Surrogate-model predictions

rhombohedral LaAlO3 in R-3c, scandium on the aluminum site paired with strontium at an aluminum site by surrogate HSE06 → complex binding energy for total charge +2 0.07 eV